Calculated results with some random noise added

According to approximate HSE06, a Ti_Hf substitution beside Si replacing a Hf atom in monoclinic HfO2 has a complex binding energy for total charge -1 of 0.25 eV.
At the approximate HSE06 level, a complex of a single Au atom replacing Si and interstitial F at nearest-neighbour separation in diamond cubic Si shows a binding energy with the Fermi level at the conduction band's bottom of 0.79 eV.